Crystal & Symmetry & System & Theory & Remark & Result \\
\hline
Cs₂U₇O₂₂ & Pbam & - & ML-DFT-r2SCAN & - & E_form -3.21 eV atom⁻¹ \\
HfCo₃C & Pm-3m & - & ML-DFT-HSE06 & - & estimated band-gap energy 0.00 eV \\
Rh2O3(II)-type Ga₂O₃ & - & S(O) center, at the chemical potential limit most favorable to the defect & ML-r2SCAN with HSE06 band edges & further charges may be stable & defect formation energy with EF halfway between the VBM and CBM 2.74 eV \\
Mg₂₄Zn₈Te₃₁S & R3m & - & ML-HSEsol & - & estimated band-gap energy 2.60 eV \\